HfSiS/ML lead iodide junction by ML-r2SCAN+rVV10 with HSE06 band edges (remark: this method failed a lab check) -> electron barrier 0.48 eV
indium(101)/ML molybdenum disulfide junction by ML-r2SCAN+rVV10 with HSE06 band edges (remark: this method failed a lab check) -> electron barrier 0.24 eV
graphite/ML bismuth oxychloride junction by ML-r2SCAN+rVV10 with HSE06 band edges (remark: this method failed a lab check) -> electron barrier -0.01 eV
niobium disulfide/ML α-In2Se3 (tetrahedral indium down) junction by ML-r2SCAN+rVV10 with HSE06 band edges (remark: this method failed a lab check) -> electron barrier 1.38 eV
rhodium(100)/ML bismuth oxychloride junction by ML-r2SCAN+rVV10 with HSE06 band edges (remark: this method failed a lab check) -> electron barrier -0.17 eV
monolayer SnS2 on NbSe2 by ML-r2SCAN+rVV10 with HSE06 band edges (remark: this method failed a lab check) -> electron barrier 0.76 eV
gold(110)/ML bismuth selenide junction by ML-r2SCAN+rVV10 with HSE06 band edges (remark: this method failed a lab check) -> electron barrier -0.77 eV
zinc(10-10)/ML gallium telluride junction by ML-r2SCAN+rVV10 with HSE06 band edges (remark: this method failed a lab check) -> electron barrier 0.70 eV
monolayer GaTe on HfSiS by ML-r2SCAN+rVV10 with HSE06 band edges (remark: this method failed a lab check) -> electron barrier 1.14 eV
tantalum disulfide/ML tungsten diselenide junction by ML-r2SCAN+rVV10 with HSE06 band edges (remark: this method failed a lab check) -> electron barrier 1.94 eV
rhodium(100)/ML WSi2N4 junction by ML-r2SCAN+rVV10 with HSE06 band edges (remark: this method failed a lab check) -> electron barrier 1.03 eV
zirconium ditelluride/ML tin selenide junction by ML-r2SCAN+rVV10 with HSE06 band edges (remark: this method failed a lab check) -> electron barrier 1.46 eV
zirconium carbide (100)/ML platinum diselenide junction by ML-r2SCAN+rVV10 with HSE06 band edges (remark: this method failed a lab check) -> electron barrier 0.49 eV
silver(111)/ML palladium diselenide junction by ML-r2SCAN+rVV10 with HSE06 band edges (remark: this method failed a lab check) -> electron barrier 0.72 eV
nickel(100)/ML tin monosulfide junction by ML-r2SCAN+rVV10 with HSE06 band edges (remark: this method failed a lab check) -> electron barrier 0.69 eV
ruthenium(0001)/ML titanium trisulfide junction by ML-r2SCAN+rVV10 with HSE06 band edges (remark: this method failed a lab check) -> electron barrier 0.09 eV